Machine-learning estimates, not calculations

When Cu(111) [Fm3̄m] on TiGe₂(111) [Fddd] is calculated with estimated r2SCAN+rVV10, the work of separation is 2.18 J/m^2.

When VTc(110) [Pm3̄m] on AlN(101̄0) [P6₃mc] is calculated with estimated r2SCAN+rVV10 (remark: this method failed a lab check: work of separation), the work of separation is 2.75 J/m^2.

When Zr₃Al₃C₅(0001) [P6₃/mmc] on CaI₂(0001) [P3̄m1] is calculated with estimated r2SCAN+rVV10 (remark: this method failed a lab check: work of separation), the work of separation is 0.29 J/m^2.

We ran estimated r2SCAN+rVV10 on LiC(101) [Immm] on NaLuS₂(101̄4) [R3̄m] and found that its work of separation is 0.7 J/m^2.